SrSn0.25Ti0.75O3/CaSnO3 interface (substrate: BiAl0.25Sc0.75O3(001)) by an ML model of a dielectric-dependent hybrid + SOC (remark: this method failed a lab check) -> conduction band offset ΔE_c (positive if lower in the first layer) 0.4 eV
PbSnO3/LaScO3 on BaSnO3(001) by an ML model of a dielectric-dependent hybrid + SOC (remark: this method failed a lab check) -> conduction band offset ΔE_c (positive if lower in the first layer) 2.6 eV
KTa0.25Sb0.75O3/KTaO3 interface (substrate: LaInO3(001)) by an ML model of a dielectric-dependent hybrid + SOC (remark: this method failed a lab check) -> conduction band offset ΔE_c (positive if lower in the first layer) 1.3 eV
NaTa0.5Nb0.5O3/LaAl0.5Y0.5O3 interface (substrate: PrScO3(001)) by an ML model of a dielectric-dependent hybrid + SOC (remark: this method failed a lab check) -> conduction band offset ΔE_c (positive if lower in the first layer) 3.0 eV
PbZrO3/Ba0.5Pb0.5ZrO3 on PbHfO3(001) by an ML model of a dielectric-dependent hybrid + SOC (remark: this method failed a lab check) -> conduction band offset ΔE_c (positive if lower in the first layer) 0.6 eV
β-(Al0.625Ga0.375)2O3/β-Al0.5In0.5GaO3 interface (substrate: β-Al1.25Ga0.75O3(−201)) by an ML model of a dielectric-dependent hybrid + SOC (remark: this method failed a lab check) -> conduction band offset ΔE_c (positive if lower in the first layer) -1.2 eV
SrZr0.5Hf0.5O3/BaZr0.25Ti0.75O3 interface (substrate: LaAl0.5In0.5O3(001)) by an ML model of a dielectric-dependent hybrid + SOC (remark: this method failed a lab check) -> conduction band offset ΔE_c (positive if lower in the first layer) -2.2 eV
KNbO3/Sr0.5Ca0.5Hf0.25Sn0.75O3 interface (substrate: KNbO3(001)) by an ML model of a dielectric-dependent hybrid + SOC (remark: this method failed a lab check) -> conduction band offset ΔE_c (positive if lower in the first layer) 2.0 eV
β-Al0.5In0.25Ga1.25O3/β-Al0.75In0.25GaO3 interface (substrate: β-Al0.5Ga1.5O3(−201)) by an ML model of a dielectric-dependent hybrid + SOC (remark: this method failed a lab check) -> conduction band offset ΔE_c (positive if lower in the first layer) 0.3 eV
β-AlGaO3/β-Al0.25In0.25Ga1.5O3 interface (substrate: β-Al1.25Ga0.75O3(010)) by an ML model of a dielectric-dependent hybrid + SOC (remark: this method failed a lab check) -> conduction band offset ΔE_c (positive if lower in the first layer) -1.2 eV
KNbO3/La0.5Y0.5Sc0.5In0.5O3 interface (substrate: SrSnO3(001)) by an ML model of a dielectric-dependent hybrid + SOC (remark: this method failed a lab check) -> conduction band offset ΔE_c (positive if lower in the first layer) 3.3 eV
Y0.5Bi0.5InO3/YSc0.5In0.5O3 on LSAT(001) by an ML model of a dielectric-dependent hybrid + SOC (remark: this method failed a lab check) -> conduction band offset ΔE_c (positive if lower in the first layer) 1.4 eV
La0.5Bi0.5ScO3/CaHf0.25Sn0.75O3 interface (substrate: KTaO3(001)) by an ML model of a dielectric-dependent hybrid + SOC (remark: this method failed a lab check) -> conduction band offset ΔE_c (positive if lower in the first layer) 0.2 eV
LaScO3/BaSn0.5Ge0.5O3 on GdScO3(001) by an ML model of a dielectric-dependent hybrid + SOC (remark: this method failed a lab check) -> conduction band offset ΔE_c (positive if lower in the first layer) -4.0 eV
PbHf0.5Ge0.5O3/YGa0.25Lu0.75O3 interface (substrate: LaScO3(001)) by an ML model of a dielectric-dependent hybrid + SOC (remark: this method failed a lab check) -> conduction band offset ΔE_c (positive if lower in the first layer) 2.4 eV
LaInO3/Ba0.5Sr0.5TiO3 interface (substrate: LaAl0.75Sc0.25O3(001)) by an ML model of a dielectric-dependent hybrid + SOC (remark: this method failed a lab check) -> conduction band offset ΔE_c (positive if lower in the first layer) -1.7 eV
AgNbO3/Ba0.5Pb0.5TiO3 interface (substrate: BiAl0.25Sc0.75O3(001)) by an ML model of a dielectric-dependent hybrid + SOC (remark: this method failed a lab check) -> conduction band offset ΔE_c (positive if lower in the first layer) 0.4 eV
BaTiO3/K0.5Na0.5NbO3 interface (substrate: BaTiO3(001)) by an ML model of a dielectric-dependent hybrid + SOC (remark: this method failed a lab check) -> conduction band offset ΔE_c (positive if lower in the first layer) -0.4 eV
β-InLuO3/β-(Al0.625Ga0.375)2O3 interface (substrate: β-Al0.5Ga1.5O3(010)) by an ML model of a dielectric-dependent hybrid + SOC (remark: this method failed a lab check) -> conduction band offset ΔE_c (positive if lower in the first layer) 1.4 eV
NaNbO3/LaScO3 interface (substrate: PbSnO3(001)) by an ML model of a dielectric-dependent hybrid + SOC (remark: this method failed a lab check) -> conduction band offset ΔE_c (positive if lower in the first layer) 2.9 eV
PbZr0.5Ti0.5O3/BaZr0.75Sn0.25O3 on LaScO3(001) by an ML model of a dielectric-dependent hybrid + SOC (remark: this method failed a lab check) -> conduction band offset ΔE_c (positive if lower in the first layer) 1.4 eV
β-Al1.5In0.25Ga0.25O3/β-AlIn0.25Ga0.75O3 interface (substrate: β-Al0.5Ga1.5O3(010)) by an ML model of a dielectric-dependent hybrid + SOC (remark: this method failed a lab check) -> conduction band offset ΔE_c (positive if lower in the first layer) -0.4 eV
BaTiO3/Ba0.5Sr0.5ZrO3 on Sr0.5Pb0.5ZrO3(001) by an ML model of a dielectric-dependent hybrid + SOC (remark: this method failed a lab check) -> conduction band offset ΔE_c (positive if lower in the first layer) 1.7 eV
SrTiO3/K0.5Na0.5SbO3 interface (substrate: Ba0.5Pb0.5TiO3(001)) by an ML model of a dielectric-dependent hybrid + SOC (remark: this method failed a lab check) -> conduction band offset ΔE_c (positive if lower in the first layer) -2.1 eV
SrHf0.5Sn0.5O3/Sr0.5Pb0.5HfO3 interface (substrate: SrTiO3(001)) by an ML model of a dielectric-dependent hybrid + SOC (remark: this method failed a lab check) -> conduction band offset ΔE_c (positive if lower in the first layer) -1.6 eV
BaTi0.75Ge0.25O3/SrSnO3 interface (substrate: CaTiO3(001)) by an ML model of a dielectric-dependent hybrid + SOC (remark: this method failed a lab check) -> conduction band offset ΔE_c (positive if lower in the first layer) 0.5 eV
BaSnO3/BaZr0.75Ge0.25O3 interface (substrate: Ba0.5Pb0.5HfO3(001)) by an ML model of a dielectric-dependent hybrid + SOC (remark: this method failed a lab check) -> conduction band offset ΔE_c (positive if lower in the first layer) 2.6 eV
β-Al0.25In0.25Ga1.5O3/β-(In0.25Ga0.75)2O3 interface (substrate: β-Al1.25In0.25Ga0.5O3(010)) by an ML model of a dielectric-dependent hybrid + SOC (remark: this method failed a lab check) -> conduction band offset ΔE_c (positive if lower in the first layer) -0.5 eV
LaScO3/BaSnO3 interface (substrate: PrScO3(001)) by an ML model of a dielectric-dependent hybrid + SOC (remark: this method failed a lab check) -> conduction band offset ΔE_c (positive if lower in the first layer) -3.3 eV
Sr0.5Pb0.5SnO3/Sr0.5Ca0.5ZrO3 interface (substrate: Ba0.5Pb0.5HfO3(001)) by an ML model of a dielectric-dependent hybrid + SOC (remark: this method failed a lab check) -> conduction band offset ΔE_c (positive if lower in the first layer) 1.9 eV
La0.5Bi0.5ScO3/SrSnO3 interface (substrate: BaTiO3(001)) by an ML model of a dielectric-dependent hybrid + SOC (remark: this method failed a lab check) -> conduction band offset ΔE_c (positive if lower in the first layer) -0.9 eV
β-Al0.25In0.5Ga1.25O3/β-Al0.75In0.25GaO3 interface (substrate: β-Ga2O3(−201)) by an ML model of a dielectric-dependent hybrid + SOC (remark: this method failed a lab check) -> conduction band offset ΔE_c (positive if lower in the first layer) 0.6 eV